Learned estimates of DFT results for known or invented materials:

A magnesium vacancy in GaScMg₂S₅ (Cmc2₁) (under the most favorable growth conditions for the defect) was studied in ML-r²SCAN with HSE06 band edges (remark: further charges may be stable), where its formation energy with Fermi level in mid gap equals 0.95 eV.
Within ML-r²SCAN with HSE06 band edges, an oxygen vacancy in Sn₇Zr₃O₂₀ (Cmmm) (under the most favorable growth conditions for the defect) (remark: further charges may be stable) is found to have a formation energy with Fermi level in mid gap of 0.61 eV.
Arsenic-site sulfur in SnZnAsP (I2₁2₁2₁) (under the most favorable growth conditions for the defect) was studied in ML-r²SCAN with HSE06 band edges (remark: further charges may be stable), where its formation energy with Fermi level in mid gap equals 0.80 eV.
Within ML-r²SCAN with HSE06 band edges, selenium-site phosphorus in ullmannite-type IrBiSe (under the most favorable growth conditions for the defect) (remark: further charges may be stable) is found to have a formation energy with Fermi level in mid gap of 0.87 eV.
Within ML-r²SCAN+rVV10 with HSE06 band edges, a mercury vacancy in Zn₂HgSe₃ (Cc) (under the most favorable growth conditions for the defect) (remark: further charges may be stable) is found to have a formation energy with Fermi level in mid gap of 1.34 eV.
Within an ML model of the study of a defect (r²SCAN, against HSE06's band edges), Mg on Ga's site in La3Ga5O12 (Ia-3d) (remark: further charges may be stable) is found to have a defect's formation energy in mid-gap, under the growth that favours it of 0.10 eV.
Zinc in an interstitial position in SnTiCa₂Si₂O₁₀ (P1̄) (under the most favorable growth conditions for the defect) was studied in ML-r²SCAN with HSE06 band edges (remark: further charges may be stable), where its formation energy with Fermi level in mid gap equals 0.80 eV.
P on S's site in Na2Li2Zn3S5 (R3m) was studied in an ML model of the study of a defect (r²SCAN, against HSE06's band edges, with one trapped carrier's self-interaction removed) (remark: further charges may be stable), where its defect's formation energy in mid-gap, under the growth that favours it equals 0.60 eV.
Within an ML model of the study of a defect (r²SCAN+rVV10, against HSE06's band edges, with one trapped carrier's self-interaction removed), chlorine-site sulfur in SnPbKRbBr₂Cl₄ (P1̄) (remark: further charges may be stable) is found to have a defect's formation energy in mid-gap, under the growth that favours it of 0.06 eV.
Within an ML model of the study of a defect (r²SCAN+rVV10, against HSE06's band edges), silicon-site iron in SiTeS (P2₁/c) (remark: further charges may be stable) is found to have a defect's formation energy in mid-gap, under the growth that favours it of 1.04 eV.
A hafnium vacancy in HfCa₂S₄ (Cmmm) (under the most favorable growth conditions for the defect) was studied in ML-r²SCAN with HSE06 band edges (remark: further charges may be stable), where its formation energy with Fermi level in mid gap equals 3.19 eV.
Within ML-r²SCAN with HSE06 band edges, magnesium-site iron in Zn₂MgSe₃ (Cc) (under the most favorable growth conditions for the defect) (remark: further charges may be stable) is found to have a formation energy with Fermi level in mid gap of 0.25 eV.
Within an ML model of the study of a defect (r²SCAN+rVV10, against HSE06's band edges), hydrogen in an interstitial position in barium bromochloride (Pnma) (remark: further charges may be stable) is found to have a defect's formation energy in mid-gap, under the growth that favours it of 2.28 eV.
A nitrogen self-interstitial in Ca₄GeN₄ (P4₂/nmc) (under the most favorable growth conditions for the defect) was studied in ML-r²SCAN with HSE06 band edges (remark: further charges may be stable), where its formation energy with Fermi level in mid gap equals 1.96 eV.
Zinc-site aluminum in ZnMg₃Te₄ (P4̄3m) (under the most favorable growth conditions for the defect) was studied in ML-r²SCAN+rVV10 with HSE06 band edges (remark: further charges may be stable), where its formation energy with Fermi level in mid gap equals -0.07 eV.
Arsenic-site tin in Sr₃Si₂As₄ (C2/c) (under the most favorable growth conditions for the defect) was studied in ML-r²SCAN+rVV10 with HSE06 band edges (remark: further charges may be stable), where its formation energy with Fermi level in mid gap equals 1.41 eV.
Within an ML model of the study of a defect (r²SCAN+rVV10, against HSE06's band edges), magnesium-site iron in magnesium telluride (F4̄3m) (remark: further charges may be stable) is found to have a defect's formation energy in mid-gap, under the growth that favours it of 0.63 eV.
Within ML-r²SCAN with HSE06 band edges, hydrogen in an interstitial position in Mo₅La₁₄O₃₆ (C2) (under the most favorable growth conditions for the defect) (remark: further charges may be stable) is found to have a formation energy with Fermi level in mid gap of -0.11 eV.
Within an ML model of the study of a defect (r²SCAN, against HSE06's band edges, with one trapped carrier's self-interaction removed), zinc-site cerium in AlZn₂LiS₄ (I4̄) (remark: further charges may be stable) is found to have a defect's formation energy in mid-gap, under the growth that favours it of 1.58 eV.
Within ML-r²SCAN+rVV10 with HSE06 band edges, antimony-site vanadium in KSb (P2₁/c) (under the most favorable growth conditions for the defect) (remark: further charges may be stable) is found to have a formation energy with Fermi level in mid gap of 2.25 eV.
A silver vacancy in InAgSeS (Cc) (under the most favorable growth conditions for the defect) was studied in ML-r²SCAN+rVV10 with HSE06 band edges (remark: further charges may be stable), where its formation energy with Fermi level in mid gap equals 0.50 eV.
Selenium-site nitrogen in ZnHgSe₂ (Pna2₁) (under the most favorable growth conditions for the defect) was studied in ML-r²SCAN+rVV10 with HSE06 band edges (remark: further charges may be stable), where its formation energy with Fermi level in mid gap equals 3.45 eV.
La on In's site in LaIn6GaSe12 (P1) (in the growth that favours it most) was studied in ML-r²SCAN+rVV10 with HSE06 band edges (remark: further charges may be stable), where its formation energy with Fermi level in mid gap equals 1.15 eV.
Sodium-site aluminum in InLiNa₂P₂ (Ibam) was studied in an ML model of the study of a defect (r²SCAN, against HSE06's band edges, with one trapped carrier's self-interaction removed) (remark: further charges may be stable), where its defect's formation energy in mid-gap, under the growth that favours it equals 1.73 eV.